Estimated by a model fitted to DFT

Compound; System; Method; Remark; 0/-1 ionization level above the VBM [eV]
4H-SiC; one As atom in place of a host Si atom in the first coordination shell of a single Pt atom replacing Si; ML-estimated HSE06; shallow levels aren't counted; 2.14